Estimates, from a fitted model

For each compound: ML-estimated E_g [electronvolts]; ML-estimated thermal conductivity [W m⁻¹ K⁻¹]; ML-estimated ε_∞; ML-estimated mean atomic volume [Å³]
Li$_{0.95}$Mg$_{0.05}$Ge$_{1.97}$Ga$_{0.03}$N$_3$: 3.9, 18, 4.5, 11.3
In0.17Ga0.83Sb: 0.56, 8, 15, 29
Nd$_3$Be$_9$NiRhO$_{16}$: 2.8, 3.3, 3.8, 9.8
Pb$_{0.98}$Sr$_{0.02}$S: 0.45, 2.0, 18, 26
InBSb2 (F-43m): 0.53, 9, 14, 25
Al$_2$S$_5$Tl$_4$: 2.2, 0.65, 6.7, 26
NdMnTeO: 1.5, 2.7, 7.7, 21
Nb$_2$Bi$_2$Pb$_{0.9}$Ba$_{0.1}$O$_9$: 3.1, 1.1, 6.4, 13.8
TbAgCl$_4$: 4.6, 0.57, 3.5, 25
ordered SiSe$_{1.5}$S$_{3.5}$: 2.2, 2.2, 5.1, 26
CuAsPbO2.22Se0.78: 1.6, 0.8, 7.2, 17.5
CsPb$_2$Cl$_{4.39}$Br$_{0.61}$: 4.2, 0.32, 3.9, 30
CaGaAs$_{0.2}$Sb$_{0.8}$O$_5$: 4.4, 3.0, 3.3, 12.6
Li$_2$ZnSiS$_4$: 4.0, 3.8, 4.4, 19.3
Nd$_2$FeSiO$_6$ (No. 14): 2.1, 2.8, 4.1, 11.7
BiSBr$_{0.55}$I$_{0.45}$: 1.7, 0.66, 9, 28
SnSe$_{0.74}$S$_{0.26}$: 0.9, 1.1, 16, 26
NaGdGe: 0.36, 1.9, 16, 25
CdAgAsS$_4$ (No. 33): 2.1, 0.77, 6.3, 23
B$_6$As$_{0.99}$P$_{0.01}$: 3.4, 55, 6.9, 9.2
SmHo$_3$Se$_6$ (No. 11): 1.5, 1.1, 7.6, 26
Ca$_{0.7}$Mg$_{0.3}$Cu$_2$O$_3$: 0.9, 3.2, 6.1, 11.4
Cu$_{0.19}$TiCo$_{0.81}$O$_3$: 2.2, 3.1, 5.3, 10.3
K$_2$ZnInI$_3$Br$_4$: 3.0, 0.38, 3.4, 37
Cd$_{0.01}$Ba$_{0.99}$Se: 3.5, 4.2, 4.7, 36
Cr$_{0.94}$Ir$_{0.06}$AsSe$_3$ (No. 62): 0.79, 1.8, 13, 22
Pb$_2$W$_{0.75}$Te$_{0.25}$O$_5$: 3.4, 0.9, 4.8, 16.1
Lu2Be3Ir2O10: 1.0, 5.1, 5.9, 10.4
Cd$_{0.85}$Ca$_{0.15}$H$_2$O$_2$: 4.5, 2.5, 3.1, 10.0
Li$_{0.7}$Cu$_{1.3}$ZnSnS$_4$ (No. 82): 1.7, 2.5, 6.2, 20
CsBaGdSe$_3$: 3.1, 1.0, 5.1, 34
MnCu$_2$In$_2$O$_6$: 1.8, 4.7, 5.3, 11.8